Estimates, from a fitted model

For each compound: ML-estimated thermal conductivity κ [W m⁻¹ K⁻¹]; ML-estimated Debye temperature Θ_D [kelvin]
cadmium silicide Cd2Si = 7.4, 270
Cu3NbS3.84Se0.16 (P-43m) = 3.6, 290
CdGa2SiSe6 = 1.0, 220
sodium germanide NaGe4 = 16, 270
CoSbTe = 5.4, 330
Eu2La6Ca8Sb2O23 = 2.1, 390
mercury tin arsenide HgSnAs2 = 2.9, 200
Cu0.88Li0.1NdS0.4Te1.6 = 0.9, 220
Eu5Si2Rh6 = 9, 210
Tl4Gd6Si6O27 = 2.4, 380
Zr1.0304P0.0896Ir0.98Sb0.9 = 6.9, 300
cesium rubidium aluminum fluoride CsRbAlF5 = 1.1, 240
TmSb2S = 13, 220
rubidium yttrium titanium sulfide RbYTi2S6 = 1.0, 250
SrSiSb2 (I-42d) = 2.9, 200
SrZn2Bi2 intermetallic = 1.9, 180
manganese barium selenide Mn3Ba2Se6 = 1.1, 210
Ga2Pt3S2 = 9, 230
iron gallium nitride Fe0.38Ga0.62N = 19, 510
Hf3KI12Br = 0.50, 100
cesium barium iodide Cs4BaI6 = 0.55, 110
rhodium iridium antimonide RhIrSb = 8, 250
AgSe = 2.3, 150
chromium rhenium tungsten oxide Cr0.4ReW0.6O4 = 6.2, 480
AlSiO3 = 23, 790
MnCu0.99Ag0.01Sb = 3.2, 260
CrSeBr = 3.7, 210
In2BaGeTe6 = 0.48, 160
LiBrO3 = 1.4, 320
AlGeS3 = 2.9, 290
Pr2Si3Ir = 10, 340
Li3Y4Sb3Te8S4 = 0.8, 210